Estimates from a network trained on simulations (not first-principles results)

Task: estimate the ML-r²SCAN with hybrid band edges result for Hf0.7Si0.3O1.45N0.36 on a 4H-SiC substrate (remark: a learned potential made the glass; this method failed a lab check).
Answer: E_c(insulator) - E_c(semiconductor) 0.95 eV

Task: estimate the ML-r2SCAN result for GeOsSe in Amm2 (remark: without LO-TO splitting).
Answer: highest optical phonon frequency at Γ 305 cm-1

Q: What does ML-HSE06 + SOC give for the junction between Al0.0625Ga0.9375As0.8125Sb0.1875 and Al0.3125In0.6875As (substrate: GaAs(001)) (remark: this method failed a lab check)?
A: The E_c(second layer) - E_c(first layer) is -0.20 eV.

Task: estimate the ML-r2SCAN result for a (110)-oriented surface of AuNb4 in I4/m.
Answer: surface energy per unit area 2.31 J m-2

Q: What does ML-RPBE give for the (123) surface of Pt6Ag5Sb in Immm?
A: The ΔE_S (RPBE) is -1.06 eV.

Q: What does ML-r2SCAN give for Ge2Nb5Se4 in P-3c1?
A: The shear modulus G is 26.4 GPa.

Q: What does ML-r2SCAN give for CrO8P2Tl in Amm2?
A: The B_0 is 74 GPa.

Q: What does ML-r2SCAN give for La3In on AlGaSb2(110)?
A: The interfacial energy per unit area (γ_int) is -1.70 J m-2.